Predictions of a model fitted to DFT for materials that may not exist (not simulated directly).

When MgGeN2 in P-4m2, No. 115 is calculated with ML-G0W0 with spin-orbit coupling, the estimated band gap is 3.68 eV.

We ran ML-HSE06 hybrid DFT on MgBe2WN4 in P-1, No. 2 and found that its estimated band gap is 3.77 eV.

We ran ML-DD-r2SCANH with spin-orbit coupling on GaAlSe2 in C2/c, No. 15 and found that its estimated band gap is 1.99 eV.

When Y2Co2Se5 in P-1, No. 2 is calculated with ML-HSE06 hybrid DFT, the estimated band gap is 1.57 eV.

We ran ML-G0W0 with spin-orbit coupling on Mg3AlAs3 in Cmce, No. 64 and found that its estimated band gap is 1.87 eV.

We ran ML-HSE06 hybrid DFT on Mg2InWO6 in P1 and found that its estimated band gap is 1.59 eV.

We ran ML-HSE06 hybrid DFT on LaCu3Co4O12 in P1, No. 1 and found that its estimated band gap is 1.89 eV.

When AgBiZr2O6 in R3, No. 146 is calculated with ML-HSE06 hybrid DFT, the estimated band gap is 4.09 eV.